Approximate values from a learned model for real and hypothetical materials (not calculations).

Calculations on the GdAlO3(001) (Pnma)/MoS2(0001) (P63/mmc) interface with ML-r²SCAN+rVV10 (remark: this method failed a lab check) yield a work of separation of 0.4 J/m². Calculations on the LiPb(11-20) (R-3m)/Al6Ge5(10-11) (R-3c) interface with ML-r²SCAN+rVV10 (remark: this method failed a lab check) yield a work of separation of 1.3 J/m². Calculations on the Fe(110) (Im-3m)/Ag2SeO4(011) (Fddd) interface with ML-r²SCAN+rVV10 (remark: this method failed a lab check) yield a work of separation of 2.8 J/m². Calculations on the Ti(0001) (P63/mmc)/BaI2(100) (Pnma) interface with ML-r²SCAN+rVV10 (remark: this method failed a lab check) yield a work of separation of 1.1 J/m². Calculations on Fm-3m PtIn2(111) on Fm-3m PbTe(110) with ML-r²SCAN+rVV10 (remark: this method failed a lab check) yield a work of separation of 0.8 J/m². Calculations on the TiAl3(101) (I4/mmm)/BaAgSb(0001) (P63/mmc) interface with ML-r²SCAN+rVV10 (remark: this method failed a lab check) yield a work of separation of 0.8 J/m². With ML-r²SCAN+rVV10, we obtain for Fm-3m Rb2S(111) on P-3m1 La2O3(0001) (remark: this method failed a lab check) a work of separation of 0.3 J/m². With ML-r²SCAN+rVV10, we obtain for the GaF3(01-12) (R-3c)/ZrO2(001) (P42/nmc) interface (remark: this method failed a lab check) a work of separation of 1.5 J/m². Calculations on the TiC(100) (Fm-3m)/Nb2C(201) (Pnma) interface with ML-r²SCAN+rVV10 (remark: this method failed a lab check) yield a work of separation of 3.6 J/m². Calculations on the CoSn(10-10) (P6/mmm)/Zr5Ge3(10-10) (P63/mcm) interface with ML-r²SCAN+rVV10 (remark: this method failed a lab check) yield a work of separation of 3.6 J/m². With ML-r²SCAN+rVV10, we obtain for the NiSi(001) (Pnma)/Ir(111) (Fm-3m) interface, lattice match 2 (remark: this method failed a lab check) a work of separation of 4.4 J/m². With ML-r²SCAN+rVV10, we obtain for the Mg4Nb2O9(0001) (P-3c1)/Si(111) (Fd-3m) interface (remark: this method failed a lab check) a work of separation of 0.8 J/m². With ML-r²SCAN+rVV10, we obtain for the Ge(111) (Fd-3m)/BeS(111)A (F-43m) interface, lattice match 3 (remark: this method failed a lab check) a work of separation of 0.9 J/m². Calculations on Pmc21 ScAlN2(100) [wurtzite (11-20)] on I-42d SiO2(101) with ML-r²SCAN+rVV10 (remark: this method failed a lab check) yield a work of separation of 2.7 J/m². Calculations on the Bi4Si3O12(110) (I-43d)/GaN(0001)A (P63mc) interface with ML-r²SCAN+rVV10 (remark: this method failed a lab check) yield a work of separation of 2.0 J/m². Calculations on the ThN(111) (Fm-3m)/SiO2(110) (I-42d) interface with ML-r²SCAN+rVV10 (remark: this method failed a lab check) yield a work of separation of 2.8 J/m².